Compound; Theory; Remark; Result
In0.6875Al0.3125As0.625P0.375/Cd0.4375Mg0.5625S0.0625Se0.9375 on In0.75Ga0.25P(001); ML-HSE06 with spin–orbit coupling; this method failed a lab check; conduction-band edge of Cd0.4375Mg0.5625S0.0625Se0.9375 above that of In0.6875Al0.3125As0.625P0.375 -0.03 eV
Si0.96875Sn0.03125/Si0.8125Ge0.1875 heterojunction, pseudomorphic on Si0.25Ge0.75(001); ML-HSE06 with spin–orbit coupling; this method failed a lab check; conduction-band edge of Si0.8125Ge0.1875 above that of Si0.96875Sn0.03125 0.08 eV
Cd0.4375Mg0.5625S0.9375Se0.0625/AlAs0.375Sb0.625 heterojunction, pseudomorphic on InAs(001); ML-HSE06 with spin–orbit coupling; this method failed a lab check; conduction-band edge of AlAs0.375Sb0.625 above that of Cd0.4375Mg0.5625S0.9375Se0.0625 0.51 eV
Si0.125Ge0.875/Si0.71875Ge0.28125 heterojunction, pseudomorphic on Si0.25Ge0.75(110); ML-HSE06 with spin–orbit coupling; this method failed a lab check; conduction-band edge of Si0.71875Ge0.28125 above that of Si0.125Ge0.875 -0.30 eV